Rough figures, taken from calculations and perturbed at random

| Compound | Symmetry | System | Theory | Result |
|---|---|---|---|---|
| monoclinic HfO2 | P21/c | Al on Hf's site next to N on O's site | approximate HSE06 hybrid DFT | binding energy (positive if they attract) (between neutral defects) 1.76 eV |
| Si | - | Mn(i) center | approximate HSE06 hybrid DFT | transition level above valence band (+2/+1) 0.44 eV |
| AlN | - | Zr(Al)–V(N) complex | approximate HSE06 hybrid DFT | transition level above valence band (+3/+2) 0.42 eV |
| zinc-blende GaAs | F-43m | Ga on As's site next to Si on As's site | approximate HSE06 hybrid DFT | binding energy (positive if they attract) (Ga_As(+1) + Si_As(-1) → Ga_As–Si_As(0)) 0.65 eV |